These calculated values have been blurred a little, so none is exact

Calculations on a nearest-neighbor pair of Al in place of one Ga atom and Al substituting for Ga in beta-Ga2O3 (C2/m) with approximate HSE06 yield a binding energy for all-neutral constituents of 0.01 eV.
Calculations on the first-neighbour pair formed by one Cl atom in place of a host O atom and a single O interstitial in α-Al2O3 with approximate HSE06 yield a binding energy of the pair in charge state +2 of 0.32 eV.
With approximate HSE06, we obtain for the N_O-Si_Hf complex in Hf0.5Zr0.5O2 in hafnia's polar orthorhombic form, with Hf and Zr in alternate (001) planes a binding energy of the complex formed via N_O(-1) + Si_Hf(0) → N_O–Si_Hf(-1) of 0.45 eV.
Calculations on Mg replacing a Zr atom in monoclinic ZrO2 with approximate HSE06 (remark: the host may rearrange around Mg_Zr(+2); the host may rearrange around Mg_Zr(+1)) yield a transition level for +2/+1 relative to the VBM of 0.65 eV.
With approximate HSE06, we obtain for substitutional F on the O sublattice next to an O atom at an interstitial site in HfO2 (Pca21) (remark: the host may rearrange around F_O–O_i(+2)) a stabilization energy of the pair in F_O(+1) + O_i(+1) → F_O–O_i(+2) of -0.09 eV.
Calculations on Zn(Al) diffusing via V(Al) with charge -4 in wurtzite AlN with approximate r2SCAN (remark: The guest and the vacancy have formal charges of one sign, so they may repel, and be kept together only by the definition) yield a migration barrier (within the (0 0 1) plane) of 2.76 eV.
Calculations on B_i^+3 in crystalline InGaZnO4, with Ga and Zn ordered in rows with approximate r2SCAN yield a rate-limiting migration barrier (along [0 1 0]) of 1.87 eV.
Calculations on Na_int in charge state +1 in SiC (4H) with approximate HSE06 yield a migration barrier (within the (0 0 1) plane) of 2.61 eV.
Calculations on migration of interstitial Zr in MgO (Fm-3m) (rock-salt, charge +2, unpaired electrons: 2) with approximate r2SCAN (remark: In r2SCAN a form with the displaced host atom further from the guest, or the host further rearranged, lies up to 0.6 eV below the lowest compact form; If the spin changes on the way, to 0 unpaired electrons, the barrier in r2SCAN could be as low as 0.55 eV; If the spin changes on the way, to 0 unpaired electrons, the barrier in HSE06 could be as low as 0.45 eV) yield a migration energy (in all three dimensions) of 1.55 eV.
With approximate HSE06, we obtain for the 1NN complex of one Si atom in place of a host La atom with F occupying one O site in hexagonal La2O3 a binding energy of the +2 complex of 0.58 eV.
Calculations on a complex of a N_O substitution and a Ti_In substitution in bixbyite In2O3 with approximate HSE06 yield a binding energy associated with N_O(+2) + Ti_In(+1) → N_O–Ti_In(+3) of 0.02 eV.
Calculations on C on the P sublattice next to a single H interstitial in zinc-blende InP with approximate HSE06 yield a binding energy of the complex formed via C_P(-1) + H_i(+1) → C_P–H_i(0) of 1.61 eV.
Calculations on an O_S substitution paired with a W atom occupying a Mo site in 2H-MoS2 (P63/mmc) with approximate HSE06 yield a binding energy of the neutral pair of 0.14 eV.
With approximate HSE06, we obtain for a complex of a Sb_Si substitution and Te substituting for Si in diamond cubic Si (Fd-3m) a E(+2/+1) − E_VBM of -0.03 eV.